# Learned estimates of DFT results for materials that may not exist

Calculations on Sr$_2$PrCoH$_{12}$Ru in Pbca, #61 with ML-r2SCAN meta-GGA yield an electron effective mass of 1.46 electron masses.

Calculations on ordered Sn$_{0.5}$Ge$_{0.5}$F$_2$ in P2$_1$, #4 with ML-r2SCAN+rVV10 yield an electron effective mass of 1.17 electron masses.

With ML-r2SCAN meta-GGA, we obtain for Na$_3$In(HPO$_4$)(PO$_4$)(OH) in I$\bar{4}$, #82 an electron effective mass of 0.54 electron masses.

With ML-r2SCAN+rVV10, we obtain for C$_{12}$B$_{12}$PmNaO$_{12}$ in Cc, #9 an electron effective mass of 2.55 electron masses.

With ML-r2SCAN+rVV10, we obtain for Cs$_2$TcBr$_6$ in Fm$\bar{3}$m, #225 an electron effective mass of 2.24 electron masses.

With ML-r2SCAN meta-GGA, we obtain for Rb15Zr3Si3As11 in Pnma an electron effective mass of 3.1 electron masses.

Calculations on Li$_3$ScSe$_3$ in R$\bar{3}$, #148 with ML-r2SCAN meta-GGA yield an electron effective mass of 1.75 electron masses.

With ML-HSE06 with spin-orbit coupling where it matters, over all directions, we obtain for Ca$_2$Mg$_2$BeSe$_5$ in R3m, #160 (carriers: electrons) an electron effective mass of 0.42 electron masses.

Calculations on Cs3KCu2Cl8 in C2/m with ML-r2SCAN+rVV10 yield an electron effective mass of 10.7 electron masses.

With ML-r2SCAN meta-GGA, we obtain for RbNaNiP$_2$ in Cmcm, #63 an electron effective mass of 0.88 electron masses.

Calculations on Li$_3$Sr$_2$PaSe$_6$ in C222, #21 with ML-r2SCAN+rVV10 yield an electron effective mass of 18.3 electron masses.

With ML-r2SCAN+rVV10, we obtain for Sr2As3 in P21/c an electron effective mass of 0.66 electron masses.

Calculations on Na$_2$SrZrSe$_4$ in R3m, #160 with ML-r2SCAN+rVV10 yield an electron effective mass of 0.63 electron masses.

Calculations on Sr$_3$Cu$_2$Tc$_3$O$_{10}$ in P1, #1 with ML-r2SCAN+U yield an electron effective mass of 3.1 electron masses.

Calculations on dilanthanum tritelluride (La$_2$Te$_3$) in P2$_1$/m, #11 with ML-r2SCAN+rVV10 yield an electron effective mass of 0.57 electron masses.

Calculations on B12H20ClN5 in P-1 with ML-r2SCAN+rVV10 yield an electron effective mass of 5.6 electron masses.

With ML-r2SCAN+rVV10, we obtain for BeGa$_2$Se$_4$ in Pmn2$_1$, #31 an electron effective mass of 0.224 electron masses.

Calculations on Nb$_3$Sb(PO$_4$)$_6$ in P$\bar{1}$, #2 with ML-r2SCAN meta-GGA yield an electron effective mass of 7.4 electron masses.

Calculations on yttrium(III) fluoride (YF$_3$) in Cmcm, #63 with ML-r2SCAN meta-GGA yield an electron effective mass of 1.92 electron masses.

With ML-r2SCAN meta-GGA, we obtain for C$_{18}$H$_{15}$NO$_2$ in P$\bar{1}$, #2 an electron effective mass of 6.9 electron masses.

Calculations on WSb$_{14}$O$_{24}$ in P1, #1 with ML-r2SCAN meta-GGA yield an electron effective mass of 3.0 electron masses.

Calculations on KBaFeWO$_5$F in C2, #5 with ML-r2SCAN+U yield an electron effective mass of 2.53 electron masses.

With ML-r2SCAN+U, we obtain for CaMnSiO$_4$ in Cmcm, #63 an electron effective mass of 0.47 electron masses.

Calculations on CsMnIrH$_6$ in P4/nmm, #129 with ML-HSE06 with spin–orbit coupling yield an electron effective mass of 0.93 electron masses.